Task: estimate the ML-DFT-r2SCAN result for the B2 Mo2 Ta5 W2 (150) surface (space group Cmmm).
Answer: γ_surf 3.43 J m⁻²

Q: What does ML-DFT-r2SCAN give for the B6 Ca2 Ni24 Zr5 (112) surface (space group P-4m2)?
A: The γ_surf is 2.17 J m⁻².

Task: estimate the ML-DFT-r2SCAN result for the Al1 Ga2 Ru1 (110) surface (space group P42nm).
Answer: γ_surf 1.53 J m⁻²

Q: What does ML-r2SCAN+rVV10 give for the (001) surface of Sr3Ga2O6 (space group P-1)?
A: The γ_surf is 0.87 J m⁻².

Q: What does ML-DFT-r2SCAN give for the Bi1 Sc2 Se1 (102) surface (space group I41/amd)?
A: The γ_surf is 0.53 J m⁻².

Q: What does ML-DFT-r2SCAN give for the (221) surface of NaBi2CuTe4 (space group Cmc21)?
A: The γ_surf is 0.25 J m⁻².

Task: estimate the ML-r2SCAN+rVV10 result for the Mn3 Se4 Te2 (211) surface (space group I-42m).
Answer: γ_surf 0.43 J m⁻²

Q: What does ML-r2SCAN+rVV10 give for the O2 S1 Sn2 (210) surface (space group Pnma)?
A: The γ_surf is 0.45 J m⁻².